* NiRh2Cu (space group I-4m2), (101) surface: ML-r2SCAN E_vac − EF 4.69 eV
* tetragonal ZnAl2SiAs4 (space group I-4, no. 82): ML-r2SCAN+rVV10 bulk modulus 79 GPa
* ThN(100) on top of MgO(100): ML-r2SCAN+rVV10 with HSE06 band edges (remark: this method failed a lab check) electron barrier height 1.97 eV
* triclinic Cu6Ag6Pd7Au4 (space group P-1, no. 2): ML-r2SCAN modulus of rigidity 41.9 GPa
* HgMgS2 (space group Pna21): ML-r2SCAN ε(0) 11.0
* orthorhombic CaAgScSe3 (space group Cmcm, no. 63): ML-r2SCAN+rVV10 lattice contribution to the thermal conductivity at 300 K (directional average, single isotope per element, r2SCAN + BTE) 1.16 W/m-K
* AgIn5Se8(001) on top of Pr2O2Te(101): ML-r2SCAN+rVV10 with HSE06 band edges (remark: 4f levels left out) VBM of AgIn5Se8 relative to Pr2O2Te -1.50 eV
* monoclinic RbNbS6 (space group Cc, no. 9): ML-r2SCAN+rVV10 effective mass (holes) 4.8 m_0
* C28H37N3O9 (space group C2/c): ML-r2SCAN+rVV10 bulk modulus 14.0 GPa
* HfCr2Al (space group P4/mmm), (100) surface: ML-r2SCAN γ_surf 1.92 J/m^2
* LiNbO3(11−20) (lithium niobate type) covered by Ag(111): ML-r2SCAN+rVV10 with HSE06 band edges electron barrier height 0.77 eV
* (131)-oriented monoclinic Mg3NiGa3 surface (space group C2/m, no. 12): ML-BEEF-vdW, on RPBE's structures CO adsorption energy (BEEF-vdW) -1.22 eV
* trigonal Ga2GeF8 (space group P-3m1, no. 164): ML-r2SCAN electron effective mass m* 0.73 m_0
* trigonal BaCa2P2 (space group P-3m1, no. 164), calcium self-interstitial, in the growth regime where the defect forms most readily: ML-r2SCAN+rVV10 with HSE06 band edges (remark: further charges may be stable) formation energy ΔEf with the Fermi level at the center of the bandgap -0.21 eV
* largely disordered Lu3Pd on amorphous HfSiO4 with 2 O/nm² between them: ML-r2SCAN (remark: a learned potential made the glass; this method failed a lab check) metal gate effective work function 3.68 eV
* (100)-oriented orthorhombic Sc10AlIn7Ni2 surface (space group Pmma, no. 51): ML-r2SCAN E_vac − EF 3.87 eV
* trigonal Pd14RhTe (space group P-3m1, no. 164): ML-r2SCAN intrinsic resistivity at 300 K 41.7 μΩ-cm
* tetragonal Ac2Zr2O5Se2 (space group I4/mmm, no. 139): ML-r2SCAN (remark: without LO-TO splitting) maximum zone-center phonon frequency (no LO-TO splitting) 822 cm^-1
* orthorhombic ordered Sr0.5Ca2.5Bi (space group Immm, no. 71): ML-r2SCAN plasma frequency 1.59 eV
* Ta3N5(011) (pseudobrookite type) covered by Mg(0001): ML-r2SCAN+rVV10 with HSE06 band edges electron barrier height -0.02 eV
* monoclinic Rb2NpSc2RuO9 (space group P2_1/c, no. 14): ML-r2SCAN estimated bandgap 1.04 eV
* tetragonal Rb2PuO5 (space group P4/mmm, no. 123): ML-r2SCAN+rVV10 estimated bandgap 0.56 eV
* Y3Os/a-HfO2 interface: ML-r2SCAN (remark: a learned potential made the glass; this method failed a lab check) metal gate effective work function 3.28 eV
* triclinic CaMnSn2Br8 (space group P-1, no. 2): ML-HSE06 estimated bandgap 3.49 eV
* (0001)-oriented rhombohedral CoSc2Cu9 surface (space group R-3m, no. 166): an ML model of the study of adsorption in HSE06 (starting from r2SCAN's structures) E_ads of HCOO (HSE06) -2.51 eV
* Nb6Cr5Al (space group Immm): ML-HSE06 estimated bandgap 0.00 eV
* interface between Mo3S4 and AlAs(001): ML-r2SCAN interfacial energy 0.67 J/m^2
* triclinic Na2LiMnCl6 (space group P1, no. 1): ML-r2SCAN+U+rVV10 effective mass (holes) 6.4 m_0
* Y3CdN (space group Imma), neutral N vacancy, N-rich: ML-r2SCAN formation energy 4.64 eV
* K2CaV3Ag3O11 (space group P21/c): ML-r2SCAN electron effective mass m* 3.7 m_0
* monoclinic RhNbTe4 (space group P2_1/m, no. 11): ML-r2SCAN+rVV10 estimated bandgap 0.00 eV
* Sr-terminated SrZrO3(010) (orthorhombic perovskite type) covered by La(001): ML-r2SCAN+rVV10 with HSE06 band edges electron barrier height 0.57 eV